Estimated by a model fitted to DFT

Within ML-estimated r2SCAN+rVV10, the hexagonal TaB₂ (101̄1)/L12 Ni₃Si (111) interface is found to have a work of separation of 3.87 J/m².
the orthorhombic CaAg (111)/cubic FeCo (110) interface was studied in ML-estimated r2SCAN+rVV10, where its work of separation equals 2.42 J/m².
Within ML-estimated r2SCAN+rVV10, the bcc Na (110)/orthorhombic FeAl₆ (100) interface is found to have a work of separation of 1.05 J/m².
Within ML-estimated r2SCAN+rVV10, the cubic ThN (100)/L12 ThRh₃ (100) interface is found to have a work of separation of 3.86 J/m².
Within ML-estimated r2SCAN+rVV10, the hexagonal Hf (101̄1)/cubic LaSe (100) interface is found to have a work of separation of 1.71 J/m².
the hexagonal Nb₅N₆ (101̄0)/orthorhombic InPO₄ (011) interface was studied in ML-estimated r2SCAN+rVV10 (remark: this method failed a lab check: work of separation), where its work of separation equals 2.37 J/m².
the hexagonal NdGa₂ (101̄2)/tetragonal TiGa₃ (112) interface was studied in ML-estimated r2SCAN+rVV10, where its work of separation equals 2.17 J/m².
Within ML-estimated r2SCAN+rVV10, the orthorhombic Sb₂S₃ (100)/orthorhombic Au₂O₃ (110) interface is found to have a work of separation of 1.45 J/m².
Within ML-estimated r2SCAN+rVV10, the interface between Ba (110) and Ti₂N (101) (remark: this method has passed no lab check, and failed one on pairs that react) is found to have a work of separation of 1.52 J/m².
the cuprite Cu₂O (110)/cubic Cs₂GeF₆ (111) interface was studied in ML-estimated r2SCAN+rVV10, where its work of separation equals 0.47 J/m².
Within ML-estimated r2SCAN+rVV10, the L21 Co₂MnAl (111)/B2 PrMg (110) interface is found to have a work of separation of 3.21 J/m².
Within ML-estimated r2SCAN+rVV10, the WC-type ZrTe (101̄0)/orthorhombic Ru₅Si₃ (110) interface is found to have a work of separation of 1.96 J/m².
the hexagonal Ti (101̄0)/bcc Cr (100) interface was studied in ML-estimated r2SCAN+rVV10, where its work of separation equals 3.61 J/m².
Within ML-estimated r2SCAN+rVV10, the α-Th (110)/rhombohedral Ni₃C (011̄2) interface is found to have a work of separation of 3.76 J/m².
the L12 VIr₃ (110)/fcc Au (111) interface was studied in ML-estimated r2SCAN+rVV10, where its work of separation equals 3.21 J/m².
Within ML-estimated r2SCAN+rVV10, the half-Heusler ZrCoBi (100)/cubic CdS (100) interface is found to have a work of separation of 1.89 J/m².
the α-W (110)/rhombohedral Sb (0001) interface was studied in ML-estimated r2SCAN+rVV10, where its work of separation equals 1.91 J/m².
the orthorhombic BiInO₃ (110)/cubic SrS (100) interface was studied in ML-estimated r2SCAN+rVV10, where its work of separation equals 0.82 J/m².
the fcc Pd (110)/orthorhombic ZrSi (010) interface was studied in ML-estimated r2SCAN+rVV10, where its work of separation equals 3.68 J/m².
Within ML-estimated r2SCAN+rVV10, the hexagonal Nb₂GaC (0001)/cubic Rb₂Te (111) interface (remark: this method failed a lab check: work of separation) is found to have a work of separation of 1.15 J/m².
the α-MoGe₂ (001)/orthorhombic Pt₂Ge₃ (100) interface was studied in ML-estimated r2SCAN+rVV10, where its work of separation equals 3.67 J/m².
the pyrite-type PdSb₂ (111)/trigonal MgBe₂N₂ (0001) interface was studied in ML-estimated r2SCAN+rVV10 (remark: this method failed a lab check: work of separation), where its work of separation equals 0.78 J/m².
Within ML-estimated r2SCAN+rVV10, the monoclinic ZrTe₃ (001)/tetragonal TiAl₃ (101) interface is found to have a work of separation of 1.31 J/m².
the monoclinic Pt₃Si (110)/fcc Pd (111) interface was studied in ML-estimated r2SCAN+rVV10, where its work of separation equals 3.81 J/m².